Predictions of a model fitted to DFT for real and hypothetical materials (not simulated directly):

At the ML-r²SCAN level, ordered SrAg2In0.5Al1.5 [P-4m2, no. 115] shows a cohesive energy of 3.07 eV/atom.
At the ML-r²SCAN level, VCr14Fe [Cmmm] shows an elastic constant (C12) of 37 GPa.